Estimated by a model fitted to DFT

## PdGa (111) on Au (111)
ML-estimated r2SCAN+rVV10 results
work per unit area to separate the interface into two free surfaces: 2.41 J/m^2

## Nb3S4 (11-20) on TaP (001)
ML-estimated r2SCAN+rVV10 results
work per unit area to separate the interface into two free surfaces: 2.74 J/m^2

## Ba2OTe (001) on RbGeI3 (100)
ML-estimated r2SCAN+rVV10 results
work per unit area to separate the interface into two free surfaces: 0.3 J/m^2

## SiC2N4 (111) on CdTe (111)B
ML-estimated r2SCAN+rVV10 results
work per unit area to separate the interface into two free surfaces: 0.87 J/m^2

## Hf2S (10-12) on Li2ZrF6 (10-10)
ML-estimated r2SCAN+rVV10 results
remark: this method failed a lab check: work of separation
work per unit area to separate the interface into two free surfaces: 0.74 J/m^2

## NbGe2 (10-11) on hexagonal GaN (10-10)
ML-estimated r2SCAN+rVV10 results
remark: this method failed a lab check: work of separation
work per unit area to separate the interface into two free surfaces: 1.8 J/m^2

## Cu2CdSiTe4 (001) on BaZnOS (010)
ML-estimated r2SCAN+rVV10 results
work per unit area to separate the interface into two free surfaces: 0.52 J/m^2

## Si-terminated Ti3SiC2 (0001)/Ni (001) interface
ML-estimated r2SCAN+rVV10 results
remark: this method has passed no lab check, and failed one on pairs that react
reversible work per unit area to separate the interface into two free surfaces: 5.14 J/m^2